Estimates for ideal, clean interfaces

orthorhombic Rb2PtS2(011) on top of hexagonal ZnS(10-10) was studied in ML-predicted r²SCAN+rVV10, where its work of separation W_sep equals 0.62 J/m^2. Within ML-predicted r²SCAN+rVV10, monoclinic TaAs2(10-1) on top of orthorhombic TaNi3(100) is found to have a work of separation W_sep of 2.77 J/m^2. P63/mmc Tl(10-10) on P4/mbm Hf3Si2(100) was studied in ML-predicted r²SCAN+rVV10, where its work of separation W_sep equals 1.91 J/m^2. I4/mmm WSi2(101) on Fm-3m InTe(110) was studied in ML-predicted r²SCAN+rVV10, where its work of separation W_sep equals 1.51 J/m^2. rhombohedral Y2C(0001) on top of stannite-type Cu2CdSnTe4(001) was studied in ML-predicted r²SCAN+rVV10 (remark: this method failed a lab check: work of separation), where its work of separation W_sep equals 2.11 J/m^2. P63/mcm Hf5Ge3(10-10) on Fm-3m BaO(100) was studied in ML-predicted r²SCAN+rVV10 (remark: this method failed a lab check: work of separation), where its work of separation W_sep equals 1.78 J/m^2. Within ML-predicted r²SCAN+rVV10, cubic LaZn(110) on top of tetragonal PdHg(111) is found to have a work of separation W_sep of 2.75 J/m^2. face-centered cubic Ac(111) on top of rhombohedral BaTiO3(11-20) was studied in ML-predicted r²SCAN+rVV10 (remark: this method failed a lab check: work of separation), where its work of separation W_sep equals 1.55 J/m^2. Within ML-predicted r²SCAN+rVV10, hexagonal MoC(11-20) on top of layered perovskite Ca3Ti2O7(110) (remark: this method failed a lab check: work of separation) is found to have a work of separation W_sep of 1.47 J/m^2. Within ML-predicted r²SCAN+rVV10, bct Pa(110) on top of tetragonal CuMnAs(100) is found to have a work of separation W_sep of 3.05 J/m^2. D88 Ti5Si3(0001) on top of rhombohedral RbTbSe2(0001) was studied in ML-predicted r²SCAN+rVV10 (remark: this method failed a lab check: work of separation), where its work of separation W_sep equals 0.52 J/m^2. cubic LaPb3(110) on top of hexagonal Zr(10-10) was studied in ML-predicted r²SCAN+rVV10, where its work of separation W_sep equals 2.32 J/m^2. Within ML-predicted r²SCAN+rVV10, cubic CoAl(110) on top of monoclinic Pt5Se4(001) is found to have a work of separation W_sep of 2.1 J/m^2. Within ML-predicted r²SCAN+rVV10, hexagonal MoC(11-20) on top of cubic V3Sb(110) is found to have a work of separation W_sep of 5.77 J/m^2. Within ML-predicted r²SCAN+rVV10, cubic Yb(100) on top of hexagonal LiO(10-10) (remark: this method failed a lab check: work of separation) is found to have a work of separation W_sep of 4.49 J/m^2. Within ML-predicted r²SCAN+rVV10, rhombohedral Sr3P2O8(01-12) on top of C-type Ho2O3(110) is found to have a work of separation W_sep of 1.6 J/m^2.